Estimated by a model fitted to DFT

1. 4H-silicon carbide, pair made of a F-for-C substitution and a Pt-for-Si substitution: ML-predicted hybrid DFT (HSE06) binding energy of the complex (EF at the VBM, isolated defects minus complex) 0.96 eV